Estimates only: a machine-learned model predicted what each named method would give, and no value below is a calculation or measurement. Some random noise has been added.

ML-predicted r2SCAN dopant segregation energy for As on a host lattice site at the junction of NbNi3 and Ge (111) (remark: an idealized interface): -1.0 eV.
Within the ML-predicted r2SCAN approximation, the interfacial segregation energy (energy at the preferred interface site, taking the semiconductor interior as zero) for one Ru atom in an interstitial position at the interface between WSi2 and Ge (110) (remark: an idealized interface) takes the value -3.37 eV.
Property: interfacial dopant segregation energy; system: interstitial Mn at the buried interface of Eu-covered SiGe (100) (remark: an idealized interface); ML-predicted r2SCAN value: -1.73 eV.
The ML-predicted r2SCAN value of the segregation energy (dopant energy at the best interface site minus that inside the semiconductor) for Pd at an interstitial site where NbH2 meets Si (110) (remark: an idealized interface) is -1.6 eV.
In the ML-predicted r2SCAN description of an interface between Gd and Si (100) containing the W interstitial (remark: an idealized interface), the interfacial segregation energy (energy at the preferred interface site, taking the semiconductor interior as zero) is -3.5 eV.
For an interface between Sc (hcp) and Ge (100) containing a single Al atom replacing Ge (remark: an idealized interface), we find the ML-predicted r2SCAN energy of segregation (dopant at the optimal interface site minus dopant in the semiconductor) to be about -0.8 eV.
Within the ML-predicted r2SCAN approximation, the interfacial dopant segregation energy for an interstitial H atom located at the Ge (110)/NiSi2 boundary (remark: an idealized interface) takes the value about -1.5 eV.
System: an interstitial H atom where Ni2Si meets SiGe (110) (remark: an idealized interface); functional: ML-predicted r2SCAN; segregation energy per atom (most stable interface position minus a position inside the semiconductor): -1.45 eV.
What does ML-predicted r2SCAN give for the segregation energy (energy change on moving the dopant from inside the semiconductor to its most stable interface site) of a single Li interstitial at the boundary between Si (100) and a film of Nb3Rh (relaxed from COD 1538197) (remark: an idealized interface)? -0.7 eV.
The ML-predicted r2SCAN data give the segregation energy per dopant atom for substitutional Ga at the Y3Si5 (AlB2 type with ordered vacancies)/Ge (111) interface (remark: an idealized interface) as -0.15 eV.
Modelling B occupying one Si site at the LaRh3/Si (111) interface (remark: an idealized interface) with ML-predicted r2SCAN, one finds that the bulk-to-interface transfer energy (dopant energy at the best interface site minus that in the semiconductor) is -0.6 eV.
Evaluating the best-site segregation energy for an extra Ru atom between lattice sites in the interfacial region of Cr3Ga/Si (111) (remark: an idealized interface) with ML-predicted r2SCAN gives -2.5 eV.
The value we adopt for the ML-predicted r2SCAN bulk-to-interface transfer energy (dopant energy at the best interface site minus that in the semiconductor) of interstitial Pd at the buried interface of CuSe2-covered Si (100) (remark: an idealized interface) is -1.0 eV.
Result for a substitutional Be atom where Er2Pt (relaxed from COD 1524412) meets Si (100) (remark: an idealized interface), ML-predicted r2SCAN level, solute segregation energy (energy with the dopant at its preferred interface site less that with it in the semiconductor): -1.61 eV.
